Estimates for ideal, clean interfaces

## Fm-3m YB12(110) on P4/nmm ZrSiSe(001)
estimated r2SCAN+rVV10 results
work of separation per unit area: 0.9 J/m²

## BaTiO$_3$ (100) (Amm2)/BaZnF$_4$ (010) (Cmc2$_1$) interface
estimated r2SCAN+rVV10 results
work of separation per unit area: 1 J/m²